## tetragonal Na₂HNO₄ [I4̄, no. 82]
ML-DFT (r2SCAN) results
static dielectric constant: 5.53

## PtIn₂(111)/Si(110) interface, coincidence cell 2
ML-r2SCAN+rVV10 results
remark: this method failed a lab check
work of separation: 1.85 J/m2

## orthorhombic Ti₅Si₄ [Pnma, no. 62], Ti_Si + Si_Ti antisite pair, charge: 0
ML-DFT (r2SCAN) results
antisite pair formation energy (nearby sites): 3.81 eV

## hexagonal YZrO₃F(101̄0) slab [P6̄2m, no. 189], from the bulk band edges
ML-DFT (r2SCAN) results
E_vac − E_VBM: 6.69 eV

## Ni(001) on a PbF₂(111) substrate
ML-r2SCAN+rVV10 with HSE06 band edges results
Φ_Bn: 2.37 eV

## amorphous Ge53Bi29Mo18 oxide
ML-r2SCAN with HSE06's shift results
remark: a learned potential made the glass; this method failed a lab check
estimated Tauc-plot optical bandgap: 4.00 eV

## Co(Mo) alloy at 900 K
ML-DFT (r2SCAN) results
GB segregation free energy: -0.27 eV

## BaMn3S4 [Pbcm]
ML-DFT (r2SCAN) results
r2SCAN electronic dielectric constant: 5.74

## hexagonal Sn₁₂Zn₄CaSe₃S₁₄ [P6₃mc, no. 186]
ML-r2SCAN+rVV10 results
effective mass of electrons: 0.48 m_0

## Hg₀.₃₁₂₅Zn₀.₃₁₂₅Cd₀.₃₇₅S₀.₁₈₇₅Se₀.₈₁₂₅–InAs₁₋ₓPₓ (x = 0.125) heterointerface, pseudomorphic on InP(001)
ML-HSE06+SOC results
remark: this method failed a lab check
band offset VBM(Hg₀.₃₁₂₅Zn₀.₃₁₂₅Cd₀.₃₇₅S₀.₁₈₇₅Se₀.₈₁₂₅) − VBM(InAs₀.₈₇₅P₀.₁₂₅): -0.66 eV

## rhombohedral RhBa₂Si(112̄0) slab [R3m, no. 160]
ML-DFT (PBEsol) results
work function φ: 2.51 eV

## amorphous Si89Sr11 oxide
ML-DFT (r2SCAN) results
remark: a learned potential made the glass
estimated bandgap with tail states: 4.47 eV